Estimates, from a fitted model

For each compound: ML-estimated band gap E_g [eV]; ML-estimated formation enthalpy [eV/atom]; ML-estimated Young's modulus [GPa]; ML-estimated CTE [ppm/K]; ML-estimated melting point [kelvin]
K3Ge0.3Si0.7Te3: 2.02 -0.9 20 30 904
LiMgBO3: 7.11 -2.8 140 12 1519
In0.29Al0.71As0.4P0.6: 2.19 -0.57 100 4.5 1627
monoclinic CdC5S4Cl4 (C2/m, No. 12): 2.93 -0.11 14 26 476
Li3Mg3Sc9H2O19: 5.68 -3.3 200 11 1997
Pr3Fe8Si2Bi3O24: 2.12 -2.2 140 7.2 1508
Tl4.8Rb1.2SeI4: 2.19 -0.77 17 33 693
Si0.8C0.2: 1.12 0.01 220 3.2 1656
KFeW2O8: 2.50 -2.1 58 10 1332
Ag2ZnZr0.54Ge0.46S4: 2.21 -0.71 56 8 1267
K2NbAgS1.2O2.8: 3.12 -1.8 38 23 1080
SmYO3: 5.39 -3.9 190 9 2478
Na3Sm0.8Gd0.2Br6: 4.53 -2.0 21 32 843
Hf0.6Zr0.4O2 (P21/c): 5.26 -3.9 260 5.7 2858
GaSiAgS4: 3.44 -0.76 57 8 1135
KSc5O8: 5.41 -3.7 180 9 2317
KFe1.2Sc0.8BiO5: 2.05 -2.1 120 11 1481
orthorhombic AsPOs (Pmn21, No. 31): 0.94 -0.42 320 6.7 1684
Na6WSi4: 0.75 -0.06 37 30 952
MgS0.2O0.8: 6.08 -2.8 230 13 2469
monoclinic YMn2ReO6 (P21/c, No. 14): 0.77 -2.4 170 8.0 1690
tetragonal Ir0.37Ge0.63O2 (P42/mnm, No. 136): 1.35 -1.5 270 5.8 1461
Sr1.93Ca0.07NiWO6: 3.17 -2.6 170 11 2195
SrCuAs2O7: 3.01 -1.8 80 9 1350
CdBeSe0.5Te1.5: 2.40 -0.52 62 8 1291
TlSbSeS: 1.28 -0.33 27 19 749
Li8Pt0.9Ru0.1O6: 1.81 -1.9 140 19 1336
Ca2HoNbO6: 3.99 -3.4 200 10 2521
RbIn3S5: 2.48 -0.9 43 16 1172
Zr0.13Ti0.87O3: 2.98 -2.5 120 11 1248
CdAg3SnBiSe6: 0.84 -0.33 43 16 987
RbV4S4N3H2: 0.80 -0.9 67 16 1165